- monolayer Bi2Se3 on Sb(01-12): ML-r2SCAN+rVV10 with HSE06 band edges (remark: this method failed a lab check) barrier height Φ$_{Bn}$ -0.73 eV
- Pd$_4$Zr$_3$Hf (Pm): ML-r2SCAN Drude plasma frequency 2.84 eV
- Fe$_2$S$_3$ (P6$_1$), S$_{i}$ diffusion, path: the easiest: ML-HSE06 on a learned potential's paths activation energy for migration 0.65 eV
- In$_{0.375}$Ga$_{0.625}$As$_{0.0625}$Sb$_{0.9375}$/MgSe heterojunction, strained to InAs (001): ML-HSE06 + spin-orbit coupling (remark: this method failed a lab check) conduction band offset (MgSe relative to In$_{0.375}$Ga$_{0.625}$As$_{0.0625}$Sb$_{0.9375}$) 0.53 eV
- Mo$_3$Bi$_2$O$_{12}$(210) (P$\bar{4}$): ML-r2SCAN+rVV10 surface formation energy 0.56 J/m2
- Ca$_4$Bi$_2$O (001) [I4/mmm] on a TeO$_2$ (101) [P4$_1$2$_1$2] substrate: ML-r2SCAN+rVV10 with HSE06 band edges valence band offset (Ca$_4$Bi$_2$O relative to TeO$_2$) 3.61 eV
- Pb$_2$Pt$_{16}$Pd$_{13}$Ni$_3$ (Amm2): ML-LDA ΔE$_f$ -0.06 eV atom⁻¹
- Fe$_3$Co (Pm$\bar{3}$m), neutral Co vacancy (V$_{Co}$), Co-rich: ML-r2SCAN defect formation energy 2.28 eV